Estimates for ideal, clean interfaces

We ran ML-estimated r2SCAN+rVV10 on Fd-3m YIr2(100) on Fd-3m ZrMo2(110) and found that its work of separation per unit area is 4.45 J m-2. We ran ML-estimated r2SCAN+rVV10 on hexagonal yttrium disilicide (10-11) on top of tetragonal titanium aluminide (101) and found that its work of separation per unit area is 2.52 J m-2. When hexagonal tantalum disilicide (0001) on top of cubic cobalt(111) is calculated with ML-estimated r2SCAN+rVV10, the work of separation per unit area is 4.53 J m-2. We ran ML-estimated r2SCAN+rVV10 on I-42d CuGaS2(110) on P21/m ZrSe3(001) and found that its work of separation per unit area is 0.38 J m-2. When hexagonal lutetium(10-10) on top of monoclinic neodymium disulfide (100) is calculated with ML-estimated r2SCAN+rVV10 (remark: this method failed a lab check: work of separation), the work of separation per unit area is 2.05 J m-2. When tetragonal iron platinum (101) on top of rhombohedral RbTmS₂(10-14) is calculated with ML-estimated r2SCAN+rVV10 (remark: this method failed a lab check: work of separation), the work of separation per unit area is 1.36 J m-2. When tetragonal iridium oxide (110) on top of hexagonal PtSn(10-10) is calculated with ML-estimated r2SCAN+rVV10, the work of separation per unit area is 1.69 J m-2. When orthorhombic zirconium pentatelluride (010) on top of orthorhombic barium zinc oxysulfide (110) is calculated with ML-estimated r2SCAN+rVV10 (remark: this method failed a lab check: work of separation), the work of separation per unit area is 0.42 J m-2.